Rough figures, taken from calculations and perturbed at random

- monoclinic ZrO2 [P21/c], La on Zr's site next to Nb on Zr's site: approximate HSE06 binding energy Eb for Fermi energy at the conduction band edge (> 0 is attractive) -0.14 eV
- monoclinic HfO2 [P21/c], Sc on Hf's site next to Sr on Hf's site: approximate HSE06 (remark: the host may rearrange around Sc_Hf–Sr_Hf(0); the host may rearrange around Sc_Hf(+1); the host may rearrange around Sr_Hf(+2)) binding energy Eb for Fermi level at the host's own trapped hole's level (> 0 is attractive) -0.27 eV
- wurtzite aluminium nitride [P63mc, #186], C_N-Li_Al pair: approximate HSE06 (remark: C_N–Li_Al(+5) can rearrange into a lower defect; C_N–Li_Al(+5) may not be converged; C_N–Li_Al can rearrange into a lower defect; C_N(+4) may not be converged) binding energy Eb for C_N^•••• + Li_Al^• -> (C_N–Li_Al)^••••• (> 0 is attractive) 5.35 eV
- 4H-carborundum [P63mc, #186], Al_Si-Cl_C pair: approximate HSE06 binding energy Eb for Al_Si′ + Cl_C^• -> (Al_Si–Cl_C)^× (> 0 is attractive) 1.23 eV
- beta-trisilicon tetranitride, C_N-Ti_Si pair: approximate HSE06 binding energy Eb for C_N^× + Ti_Si^× -> (C_N–Ti_Si)^× (> 0 is attractive) -0.46 eV
- alpha-quartz silicon(IV) oxide, P_Si-O_i pair: approximate HSE06 binding energy Eb for P_Si^• + O_i′′ -> (P_Si–O_i)′ (> 0 is attractive) 2.51 eV
- wurtzite gallium mononitride [P63mc, #186], Si_Ga-Si_Ga pair: approximate HSE06 binding energy Eb for Si_Ga^• + Si_Ga^• -> (Si_Ga–Si_Ga)^•• (> 0 is attractive) -0.57 eV
- rock-salt magnesium monoxide, Na_Mg-Sc_Mg pair: approximate HSE06 binding energy Eb for Na_Mg′ + Sc_Mg^• -> (Na_Mg–Sc_Mg)^× (> 0 is attractive) 0.42 eV